# Properties predicted by machine learning for materials that may not exist

Task: estimate the ML-r²SCAN+rVV10 result for a-La32.4Bi7.6O60 (remark: a learned potential made the glass).
Answer: formation energy per atom -3.20 eV/atom